Cd2SeI2 (P-3m1, trigonal) was studied in ML-r2SCAN+D4, where its E_f equals -0.7 eV atom⁻¹.

amorphous Hf0.75Lu0.25O0.75N0.75 was studied in ML-r²SCAN (remark: a learned potential made the glass), where its low-frequency dielectric constant equals 23.

Within ML-r²SCAN, the (001) surface plane of Hf22NbNi3O52 (C2/c, monoclinic) (from the bulk band edges) is found to have an ionisation energy of 6.3 eV.

Within ML-r2SCAN+rVV10, amorphous Hf0.82Ti0.18O0.8N0.8 (remark: a learned potential made the glass) is found to have a Young's modulus of 165 GPa.